Formula	Space group	Case	Method	Remark	Result
indium molybdenum oxide (In2MoO6)	P321, no. 150	-	ML-r2SCAN+rVV10	-	shear modulus 58 GPa
intermetallic BaAlAg2Ga	Imm2, no. 44	-	ML-DFT (r2SCAN)	-	estimated band gap 0.00 eV
film of Zr3Mo on Al2O3	-	-	ML-DFT (r2SCAN)	a learned potential made the glass	unrelaxed work of separation 3.52 J/m²
In2CuSi2N5	P21, no. 4	neutral N-site vacancy (V(N)), nitrogen chemical potential at its upper limit	ML-DFT (r2SCAN)	-	defect formation energy 2.35 eV
MnBrCl6	C2/c, no. 15	-	ML-hybrid DFT (HSE06)	-	estimated band gap 0.68 eV
ScGePO6	P312	-	ML-DFT (r2SCAN)	-	electronic permittivity by r2SCAN 3.89
Si15H10O6Zn	P2/c, no. 13	-	ML-r2SCAN+rVV10	-	mean electron mass 0.99 m_e
strontium magnesium arsenide (SrMg2As2)	P-3m1, no. 164	interstitial Sr (Sr(i))	ML-r2SCAN+rVV10 with HSE06 band edges	further charges may be stable	transition level above valence band (+1/0) 1.92 eV
intermetallic NdPa3OsPt3	R3m, no. 160	(01-12) face	ML-DFT (r2SCAN)	-	work function 3.21 eV
Si0.8125Ge0.15625Sn0.03125/Si0.9375Sn0.0625 on Si(001)	-	-	ML-HSE06 + SOC	this method failed a lab check	electron barrier from the first layer into the second -0.06 eV
junction between In0.1875Ga0.8125As0.1875P0.8125 and GaAs (substrate: GaAs(110))	-	-	ML-HSE06 + SOC	this method failed a lab check	hole barrier from the first layer into the second -0.31 eV
K3NiRuO7P	Pmmn, no. 59	-	ML-hybrid DFT (HSE06)	-	estimated band gap 2.55 eV
Ag	Fm-3m	dilute Ti solute	ML-DFT (r2SCAN)	-	heat of solution from its element 0.60 eV
Au4SO4Te	C2, no. 5	-	ML-hybrid DFT (HSE06)	-	estimated band gap 1.45 eV
barium nickel fluoride (Ba2NiF6)	I4/mmm, no. 139	-	ML-r2SCAN+U	-	energy of formation -3.58 eV/atom
K5(CAs2)3	I-4	(110) surface	an ML model of the study of adsorption in HSE06+D4 (starting from r2SCAN+rVV10's structures)	-	adsorption energy of S by HSE06+D4 -0.63 eV
non-crystalline Si0.82Ta0.18O1.68N0.27	-	-	ML-DFT (r2SCAN)	a learned potential made the glass	estimated gap with tail states 2.80 eV
WTiO4F2	Pm, no. 6	-	ML-hybrid DFT (HSE06)	-	estimated band gap 3.76 eV
intermetallic Sr2CaAg	P4/mmm, no. 123	-	ML-DFT (r2SCAN)	-	energy of formation -0.11 eV/atom
1L-α-In2Se3 (tetrahedral In down) contacted by TiTe2	-	-	ML-r2SCAN+rVV10 with HSE06 band edges	this method failed a lab check	electron barrier 1.00 eV
Mg3I4Br2	P213, no. 198	I(i) migration, ion charge: -1, path: the easiest	ML-r2SCAN on a learned potential's paths	-	migration barrier 0.20 eV
AgNbO3/Ba0.5Pb0.5Zr0.75Ge0.25O3 on KTaO3(001)	-	-	an ML model of a dielectric-dependent hybrid + SOC	this method failed a lab check	hole barrier from the first layer into the second 0.10 eV
calcium zinc hafnium oxide (Ca23ZnHf4O32)	Cmmm, no. 65	-	ML-r2SCANh	-	static permittivity 15.9
La2KTeH6	P21/c, no. 14	(1 1 -3) face, from the bulk band edges	ML-DFT (r2SCAN)	-	ionization energy 4.11 eV